Calculated results with some random noise added

monoclinic hafnia, Lu–Sc complex (LuHf–ScHf)
functional: approximate hybrid DFT (HSE06)
Eb ((Lu_Hf-Sc_Hf)[0] formed from Lu_Hf[0] + Sc_Hf[0], energy released on pairing): 0.57 eV